Estimates, from a fitted model

Columns: ML-estimated ΔH_f [eV/atom]; ML-estimated thermal conductivity k [W/(m K)]
I5O9 | -0.31, 2.7
Pt2P | -0.44, 29
Te0.9Se0.1 | -0.03, 1.3
GaClO | -1.9, 6.4
Ru13.136Ni3.284Si4 | -0.27, 8
beryllium selenate (I-4, #82) | -1.5, 11
LiSm2ClO3 | -3.3, 2.5
SiH3 | 0.08, 7.2
Al0.72Fe1.28O3 | -2.3, 9
Li2Ru3O7 | -1.5, 4.6
LiNaMoO4 | -2.2, 2.4
ScBr3 | -2.0, 1.7
CaBe2AlN3 | -1.3, 6.8
Na8SnTe6 | -0.9, 0.8
Mo0.99Pd0.01Se2 | -0.79, 28
Li2Se2S7 | -0.39, 1.6